Surrogate-model predictions for possibly hypothetical materials (not calculations).

We ran ML-r2SCAN on KCrF₇ (Pnma) and found that its largest on-site spin moment (sphere-integrated) is 1.02 Bohr magnetons.

We ran ML-r2SCAN on K₉Na₃Hf₃RuF₃₀ (R3̄) and found that its largest gap in the phonon spectrum is 63 cm⁻¹.

When InAsS₃ (Pnma) is calculated with ML-r²SCAN+rVV10 and r²SCAN, the electron polaron mass is 0.54 mₑ.

We ran ML-r2SCAN on ordered MnCu₄C₂Se₀.₇₅S₀.₂₅ (P6̄m2) and found that its Poisson's ratio σ is 0.345.

When ordered CaSe₀.₈S₀.₂ (R3m) is calculated with ML-r²SCAN shifted to the HSE06 gap, the 589 nm refractive index is 2.04.

When ScAu₂Cu₄Si₄ (Immm) is calculated with ML-r2SCAN, the daylight transmittance of a 10 nm film is 21.1 %.

We ran ML-HSE06 on O on N's site in SrCN2 (R-3m) (remark: further charges may be stable) and found that its trap depth E_c − E_t (+/0) is 1.28 eV.

We ran ML-r2SCAN on NiGeTeO₆ (C2/c) and found that its S-wave velocity V_S is 3.60 km s⁻¹.

When Ca5V4O15 (P-3m1) is calculated with ML-r2SCAN, the m_h* (DOS) is 5.5 mₑ.

We ran ML-r²SCAN+U on N₂RuO₆ (P2₁/c) and found that its longitudinal sound velocity is 4.08 km s⁻¹.

When YBi2B3O6F6 (P-1) is calculated with ML-r2SCAN, the volume is 12.7 Å³/atom.

When Zr₂Zn₂Ga (C2/m) is calculated with ML-r2SCAN, the S-wave velocity V_S is 3.08 km s⁻¹.

We ran ML-r2SCAN on La₄Fe₂S₃Cl₆O₃ (P6₃/m) and found that its specific heat at constant volume at 298 K is 0.396 kJ/(kg K).

We ran ML-r²SCAN with HSE06 band edges on a P-for-Ge substitution in ZnGeAs₂ (I4̄2d) (at the allowed chemical potentials that minimize its formation energy) (remark: further charges may be stable) and found that its formation energy E_f of the defect with charge -1 for a Fermi level at the top of the valence band is 2.55 eV.

We ran ML-r2SCAN on CaDy4BeB4O11F6 (P21) (remark: 4f levels left out) and found that its predicted minimum direct band gap is 6.20 eV.

When Hf₂FeCo₄Al₄ (Immm) is calculated with ML-r2SCAN, the lightness (L*) is 78.1.

When Ti₆CoNi (P6̄m2) is calculated with ML-r2SCAN, the spectral position of the reflectivity minimum is 464 nm.

We ran ML-r2SCAN on TeSe3 (P-1) (at 300 K) and found that its median mean free path of heat-carrying phonons is 13.0 nm.

We ran ML-r2SCAN on Hg₃Pd₄Zn₄ (I4/mmm) and found that its resistivity–mean free path product (ρλ) is 12.1 ×10⁻¹⁶ Ω m².

We ran ML-r2SCAN on Cu₁₂FeGe₃ (Pmmm) and found that its width of the energy range where the principal components of Re ε differ in sign is 0.000 eV.

We ran ML-r2SCAN on Pt₃Sn₂Sb (Cmcm) and found that its reflectivity for light of wavelength 550 nm is 60.7 %.

When Y₄Hf₂ZrAl₄Ge₆ (I4̄2d) is calculated with ML-r2SCAN, the imaginary part of the dielectric constant due to interband transitions at 2 eV is 20.0.

When Rh₆Pb₂B (Fm3̄m) is calculated with ML-r2SCAN, the elastic modulus (E) is 205 GPa.

When O₈H₁₆Ag₂N₈Pt (P1̄) is calculated with ML-r²SCAN+rVV10 shifted to the HSE06 gap, the birefringence (λ = 589 nm) is 0.181.